Machine-learning estimates, not calculations

CaFe2O4-type SrY2O4 (001)/tetragonal MnF2 (100) | ML-predicted r2SCAN+rVV10 | work of separation per unit area: 1.46 J/m²
fcc Cu (100)/rhombohedral CsICl2 (11-20) | ML-predicted r2SCAN+rVV10 (remark: this method failed a lab check: work of separation) | work of separation per unit area: 1.39 J/m²
hexagonal AuSn (0001)/rock-salt GdSb (100) | ML-predicted r2SCAN+rVV10 | work of separation per unit area: 1.79 J/m²
cubic AuZn (111)/cubic GaP (111)B | ML-predicted r2SCAN+rVV10 (remark: this method failed a lab check: work of separation) | work of separation per unit area: 1.99 J/m²
Pm-3m YZn(100) on P4/mmm SrNb4O6(001) | ML-predicted r2SCAN+rVV10 | work of separation per unit area: 2.14 J/m²
cubic Si (100)/tetragonal ZnSnP2 (110) | ML-predicted r2SCAN+rVV10 | work of separation per unit area: 1.74 J/m²
monoclinic ZrTe3 (001)/cubic ScAs (100) | ML-predicted r2SCAN+rVV10 | work of separation per unit area: 0.58 J/m²
orthorhombic Ir2Si (010)/orthorhombic GdAlO3 (001) | ML-predicted r2SCAN+rVV10 (remark: this method failed a lab check: work of separation) | work of separation per unit area: 1.82 J/m²
tetragonal K2UO4 (001)/TiO2 (100) [P42/mnm] | ML-predicted r2SCAN+rVV10 | work of separation per unit area: 0.44 J/m²
pyrite-type PtAs2 (100)/orthorhombic LaAsTe (101) | ML-predicted r2SCAN+rVV10 | work of separation per unit area: 0.85 J/m²
Pm-3m FeRh(111) on R-3m RbLaS2(0001) | ML-predicted r2SCAN+rVV10 (remark: this method failed a lab check: work of separation) | work of separation per unit area: 0.35 J/m²
hexagonal C (0001)/orthorhombic Sc2S3 (001) | ML-predicted r2SCAN+rVV10 (remark: this method failed a lab check: work of separation) | work of separation per unit area: 0.28 J/m²
CuZn (110)/LiCl (001) stack | ML-predicted r2SCAN+rVV10 (remark: this method failed a lab check: a work of adhesion's change between two substrates) | interface separation energy: 0.32 J/m²
tetragonal Ba3SiO5 (001)/cubic YN (100) | ML-predicted r2SCAN+rVV10 | work of separation per unit area: 0.85 J/m²
Fm-3m GeTe(100) on F-43m NbFeSb(100) | ML-predicted r2SCAN+rVV10 | work of separation per unit area: 2.12 J/m²
cubic ZnSe (100)/orthorhombic SrZrO3 (010) | ML-predicted r2SCAN+rVV10 | work of separation per unit area: 1.19 J/m²